Crystal  Symmetry  Case  Theory  Remark  Result
CeTh7Se16  Fmmm  -  ML-r²SCAN  -  ε$_{elec}$ from r2SCAN 9.7
amorphous Sn$_{0.91}$Ca$_{0.09}$O$_{1.56}$N$_{0.23}$  -  -  ML-r2SCAN+rVV10  a learned potential made the glass  mass density 6.30 g/cc
(310)-oriented Ba$_3$Bi$_4$O$_{12}$ surface  Im-3m  -  ML-GGA-PBEsol  -  E$_{surf}$ 0.75 J m⁻²
amorphous SiO$_2$/HfO$_2$ gate stack with 75% Yb–25% Dy oxide dipole layer  -  -  ML-r²SCAN  a learned potential made the glass; this method failed a lab check; the HfO2 is largely crystalline  threshold voltage shift -0.300 V
interface between TiAl(101) and WSi$_2$(001) (molybdenum disilicide type)  -  -  ML-r2SCAN+rVV10  this method failed a lab check  work of interfacial separation per unit area 3.69 J m⁻²
Ru(0001) on TiO2(100) (rutile structure)  -  -  ML-r2SCAN+rVV10  this method failed a lab check  work of interfacial separation per unit area 1.31 J m⁻²
(111)-oriented Ir$_3$Cu surface  Pm-3m  -  ML-r²SCAN  -  r2SCAN-calculated oxygen adsorption energy ΔE_O 0.30 eV
NdInO$_2$(O$_2$)  P2$_1$/m  temperature: 300  ML-r²SCAN  -  Tr(κ$_L$)/3 of the isotopically pure material at 300 K (BTE, r2SCAN functional) 6.8 W/m·K
Ga$_2$HfO$_5$  Pnma  pair of Ga_Hf and Hf_Ga antisite defects, charge: 0  ML-r²SCAN  -  E$_f$ (close antisite pair) 1.36 eV
Zr4Ag2PbCN4  P-3m1  -  ML-r²SCAN  -  E$_f$ -1.14 eV/atom
β-Al$_{0.5}$In$_{0.5}$GaO$_3$/β-Al$_{1.5}$In$_{0.5}$O$_3$ (substrate: β-Al$_{1.25}$In$_{0.25}$Ga$_{0.5}$O$_3$(010))  -  -  an ML model of a dielectric-dependent hybrid + SOC  this method failed a lab check  conduction-band edge of β-Al$_{1.5}$In$_{0.5}$O$_3$ above that of β-Al$_{0.5}$In$_{0.5}$GaO$_3$ 0.96 eV
amorphous Ge$_{11}$Se$_{89}$ (at.%)  -  -  an ML model of a learned potential  -  mass density 4.01 g/cc
Pt  P6$_3$/mmc  Sr as a dilute alloying solute  ML-r²SCAN  -  heat of solution with respect to the pure elemental solute -0.73 eV
interface between Pt$_3$Sn(111) and Al-ended Ti$_2$AlC(0001) (211 MAX type)  -  -  ML-r2SCAN+rVV10  this method failed a lab check  work of interfacial separation per unit area 3.63 J m⁻²
SnNb$_2$O$_6$(100) on a Rb$_2$S(110) substrate, fit 2  -  -  ML-r2SCAN+rVV10  this method failed a lab check  interface separation energy 0.70 J m⁻²
(101)-oriented CaMgLa surface  Pnma  -  ML-r²SCAN  -  work function 2.93 eV
bilayer AuOBr  -  -  ML-r2SCAN+rVV10  this method failed a lab check  separation work 0.257 J m⁻²
SrMg$_2$Sb$_2$  P-3m1  $\mathrm{V_{Sb}}^{0}$, in the antimony-rich limit  ML-r²SCAN  -  E$_{form}$ 4.06 eV
(101)-oriented K$_2$PdP$_2$S$_6$ surface  Pnma  -  ML-r²SCAN  -  *NH$_3$ adsorption energy ΔE from r2SCAN -0.71 eV
Cu$_3$NiSi$_3$  C2/m  $\mathrm{V_{Cu}}^{0}$, in the copper-rich limit  ML-r²SCAN  -  E$_{form}$ 0.63 eV
interface between Mo(110) and ZrO$_2$(001) (tetragonal zirconia structure)  -  -  ML-r2SCAN+rVV10  this method failed a lab check  work of interfacial separation per unit area 2.17 J m⁻²
amorphous As$_{40}$Nb$_{60}$  -  -  ML-r2SCAN with HSE06's shift  a learned potential made the glass; this method failed a lab check  predicted optical band gap E$_g$ from the Tauc plot 2.65 eV
LiCdAlP$_2$  I2$_1$2$_1$2$_1$  $\mathrm{Al_{i}}$  ML-r2SCAN with HSE06 band edges  further charges may be stable  transition level ε(+1/0) measured from the VBM 2.06 eV
amorphous Ba0.6Hf0.4O1.4 on InAs  -  -  ML-r2SCAN with hybrid band edges  a learned potential made the glass; this method failed a lab check  conduction-edge offset (Ba$_{0.6}$Hf$_{0.4}$O$_{1.4}$ minus InAs) 3.07 eV